{"compound": "MgZrRh4Au2", "space_group": "P4/mmm", "method": "ML-r2SCAN", "ρ(300 K) [μΩ cm]": 17.9}
{"compound": "ZrMn2C2", "space_group": "Immm", "method": "ML-r2SCAN", "ρ(300 K) [μΩ cm]": 33.1}
{"compound": "Sm5Hf7P7Rh11", "space_group": "P2_1/c, #14", "method": "ML-PBEsol + spin-orbit coupling", "ρ(300 K) [μΩ cm]": 128}
{"compound": "Cu2RuCa3", "space_group": "Pnma, #62", "method": "ML-r2SCAN", "ρ(300 K) [μΩ cm]": 42.2}
{"compound": "Li3Nb4VO12", "space_group": "P1", "method": "ML-r2SCAN", "ρ(300 K) [μΩ cm]": 84}
{"compound": "C4AlSi3", "space_group": "Im-3m, #229", "method": "ML-PBEsol", "ρ(300 K) [μΩ cm]": 12.2}
{"compound": "Hf6Mn3B3IrSe9", "space_group": "P3m1, #156", "method": "ML-r2SCAN", "ρ(300 K) [μΩ cm]": 80}
{"compound": "Sm2PrSi6", "space_group": "P6/mmm, #191", "method": "ML-r2SCAN", "ρ(300 K) [μΩ cm]": 27.7}
{"compound": "MgSc3O", "space_group": "Pmmm, #47", "method": "ML-r2SCAN", "ρ(300 K) [μΩ cm]": 39.8}
{"compound": "Zr3Pd4Ge4", "space_group": "Immm", "method": "ML-r2SCAN", "ρ(300 K) [μΩ cm]": 67}
{"compound": "In3TaMgLa", "space_group": "I-4m2, #119", "method": "ML-r2SCAN", "ρ(300 K) [μΩ cm]": 48}
{"compound": "InLa3B", "space_group": "Pm-3m, #221", "method": "ML-r2SCAN", "ρ(300 K) [μΩ cm]": 166}
{"compound": "CoW2C2", "space_group": "Immm, #71", "method": "ML-PBEsol + spin-orbit coupling", "ρ(300 K) [μΩ cm]": 31.2}
{"compound": "ZrHf4C4", "space_group": "I4/m, #87", "method": "ML-r2SCAN", "ρ(300 K) [μΩ cm]": 21.2}
{"compound": "Y2SnGe2", "space_group": "P4/mbm", "method": "ML-r2SCAN", "ρ(300 K) [μΩ cm]": 49}
{"compound": "L12 Rh3Nb", "method": "ML-r2SCAN", "ρ(300 K) [μΩ cm]": 8.2}
{"compound": "CaScB4", "space_group": "P6/mmm", "method": "ML-r2SCAN", "ρ(300 K) [μΩ cm]": 14.4}
{"compound": "MoCo3", "space_group": "Immm, #71", "method": "ML-PBEsol + spin-orbit coupling", "ρ(300 K) [μΩ cm]": 22.5}
{"compound": "ReVB2", "space_group": "Amm2, #38", "method": "ML-r2SCAN", "ρ(300 K) [μΩ cm]": 17.2}
{"compound": "Ta3MgB16", "space_group": "P2/m, #10", "method": "ML-r2SCAN", "ρ(300 K) [μΩ cm]": 30.1}
{"compound": "Fe2Ni5P4Pt6Rh2", "space_group": "P-62m, #189", "method": "ML-r2SCAN", "ρ(300 K) [μΩ cm]": 46.3}
{"compound": "In3Cu2Pr2", "space_group": "Cmcm, #63", "method": "ML-r2SCAN", "ρ(300 K) [μΩ cm]": 62}
{"compound": "CsLa2As2", "space_group": "I4/mmm", "method": "ML-r2SCAN", "ρ(300 K) [μΩ cm]": 79}
{"compound": "Rh4Mn", "space_group": "I4/m, #87", "method": "ML-PBEsol", "ρ(300 K) [μΩ cm]": 33.4}
{"compound": "Ca5Sc10Zn18Pt12", "space_group": "Pmn21", "method": "ML-r2SCAN", "ρ(300 K) [μΩ cm]": 63}
{"compound": "BiGa16Y7", "space_group": "P6/mmm, #191", "method": "ML-PBEsol", "ρ(300 K) [μΩ cm]": 40.5}
{"compound": "CrPtTm", "space_group": "Pnma, #62", "method": "ML-r2SCAN", "ρ(300 K) [μΩ cm]": 67}
{"compound": "YLa4C10", "space_group": "Fmmm, #69", "method": "ML-PBEsol", "ρ(300 K) [μΩ cm]": 17.4}
{"compound": "Hf6SiN4", "space_group": "Cmcm, #63", "method": "ML-r2SCAN", "ρ(300 K) [μΩ cm]": 63}
{"compound": "CoFeY5Si13", "space_group": "Amm2, #38", "method": "ML-PBEsol", "ρ(300 K) [μΩ cm]": 53}
{"compound": "Sn4P3", "space_group": "P1, #1", "method": "ML-r2SCAN", "ρ(300 K) [μΩ cm]": 42.2}
{"compound": "Ag5In2Al3Zr2Sr16", "space_group": "P3m1, #156", "method": "ML-r2SCAN", "ρ(300 K) [μΩ cm]": 164}